| Crystal | Space group | Theory | Electronic permittivity |
|---|---|---|---|
| As2BaNi2O8 | R-3 | ML-hybrid DFT (HSE06) | 3.34 |
| magnesium pyrovanadate (Mg2V2O7) | C2/c | ML-hybrid DFT (HSE06) | 3.19 |